ML-DFT-r2SCAN predicts that SrAgCoAs2 (space group I-4m2) has a formation energy of -0.5 eV/atom.

ML-DFT-r2SCAN gives Al₁₂Pt₆Tb (space group R3̄m) a formation energy of -1.0 eV/atom.

ML-DFT-r2SCAN gives In₂Zr₅Sc (space group Pbam) a formation energy of -0.3 eV/atom.

ML-DFT-r2SCAN predicts that Mg₆GeAg₅ (space group Cmmm) has a formation energy of -0.2 eV/atom.

ML-HSEsol predicts that Li2GeTe3 (space group Cc) has a formation energy of -0.6 eV/atom.

ML-DFT-r2SCAN predicts that TaInBi₂S₇ (space group Imma) has a formation energy of -0.6 eV/atom.

ML-r2SCAN+U gives Co₂Ca₃O₇ (space group Cc) a formation energy of -2.1 eV/atom.

ML-DFT-r2SCAN predicts that Zn12Cu3Ni (space group P63/mmc) has a formation energy of -0.1 eV/atom.

ML-DFT-r2SCAN predicts that Rh₂ThO₅ (space group Pnma) has a formation energy of -2.1 eV/atom.

ML-DFT-r2SCAN gives NpMoO₅ (space group C2) a formation energy of -2.7 eV/atom.

ML-DFT-r2SCAN predicts that Os₄CeSb₁₂ (space group Im3̄) has a formation energy of -0.2 eV/atom.

ML-DFT-r2SCAN predicts that Sr2Mg3Al (space group R-3m) has a formation energy of -0.1 eV/atom.